# Approximate values from a learned model for materials that may not exist (not simulated directly)

Calculations on NaV(HPO3)2 (Cmc21) with ML-r2SCAN+U yield a CBM effective mass of 6.2 m_e. With ML-r2SCAN and r2SCAN+rVV10, we obtain for SiN2 (Pbam, no. 55) an electronic contribution to the dielectric constant of 5.01. With ML-r²SCAN, we obtain for the calcium nickel boride CaNi2B2 (I4/mmm, no. 139) an enthalpy of formation of -0.34 eV/atom. Calculations on the InGaAs2(001) [P-4m2] [zincblende (100)]/PbZrO3(100) [Pbam] heterojunction with ML-r2SCAN+rVV10 with HSE06 band edges yield a valence band step from PbZrO3 to InGaAs2 of 1.47 eV. With ML-r²SCAN, we obtain for the (10-11) face of manganese indium tin carbide Mn4InSnC2 (P-6m2, no. 187) an E_vac − EF of 4.25 eV. With ML-r²SCAN, we obtain for the (0 1 0) face of EuB2O4 (europium(II) metaborate) (Pccn, no. 56) (from the bulk band edges) an ionization potential of 2.35 eV. Calculations on the yttrium gold aluminum silicide YAuAl4Si2 (R-3m, no. 166) with ML-r²SCAN yield a shear modulus of 56 GPa. With ML-r2SCAN+rVV10, we obtain for amorphous Ga46In30Sn24 oxide (remark: a learned potential made the glass) a modulus of elasticity of 119 GPa.